Calculated results with some random noise added

Formula & Space group & Case & Functional & Remark & Result \\
\hline
beta-Si3N4 & - & Ge_{Si}-Ti_{Si} pair & approximate hybrid DFT (HSE06) & Ge_Si–Ti_Si(-3) has rearranged away from the named sites; some electrons of Ge_Si–Ti_Si(-3) may be the host's own & trap level E_t − E_v (-/3-) 4.78 eV \\
α-quartz SiO2 & P3221 & Hf on Si's site next to a vacancy of Si & approximate hybrid DFT (HSE06) & the host may rearrange around Hf_Si–v_Si(-1); Hf_Si–v_Si can rearrange into a lower defect & trap level E_t − E_v (0/-) 2.37 eV \\
ferroelectric orthorhombic HfO2 & - & point defect C_{O} & approximate hybrid DFT (HSE06) & the host may rearrange around C_O(+6); C_O(+6) may not be converged; the host may rearrange around C_O(+4) & trap level E_t − E_v (6+/4+) 2.81 eV \\
sapphire (Al2O3) & - & N_{O}-V_{O} pair & approximate hybrid DFT (HSE06) & - & trap level E_t − E_v (0/-) 4.4 eV \\
c-Si & - & B_{Si}-C_{i} pair & approximate hybrid DFT (HSE06) & - & trap level E_t − E_v (0/-) 0.79 eV \\
4H-SiC & - & Be_{Si}-Mg_{Si} pair & approximate hybrid DFT (HSE06) & - & trap level E_t − E_v (-/2-) 0.99 eV \\
diamond (C) & - & Ge_{C}-S_{C} pair & approximate hybrid DFT (HSE06) & - & trap level E_t − E_v (+/0) 2.82 eV \\
monoclinic ZrO2 & - & Nb_{Zr}-F_{i} pair & approximate hybrid DFT (HSE06) & Nb_Zr–F_i can rearrange into a lower defect & trap level E_t − E_v (0/-) 4.26 eV \\
HfZrO4 & Pc & N on O's site next to N on O's site, an ordered alloy & approximate hybrid DFT (HSE06) & - & trap level E_t − E_v (+/2-) 2.01 eV \\
w-AlN & - & S_{N}-V_{N} pair & approximate hybrid DFT (HSE06) & - & trap level E_t − E_v (0/-) 4.8 eV \\